trigonal Y$_5$Zr$_{16}$N$_{24}$ (yttrium zirconium nitride) (space group No. 164), (10-10) face; ML-r²SCAN; work function 3.13 eV
non-crystalline Ti-Sr-Mg-Hf-O (cation ratio Ti:Sr:Mg:Hf = 39:34:17:10); ML-r2SCAN+rVV10 (remark: a learned potential made the glass); E-modulus 88 GPa
trigonal Lu$_2$Ge$_2$Se$_5$ (space group No. 164), $\mathrm{I_{Se}}$ center, in the growth that favours it most; ML-r2SCAN+rVV10 with HSE06 band edges (remark: further charges may be stable); defect formation energy E^f for a mid-gap Fermi level 1.12 eV
hexagonal Sn$_3$AgNi$_3$Be$_5$La$_5$ (space group No. 193); ML-r²SCAN; predicted energy gap 0.00 eV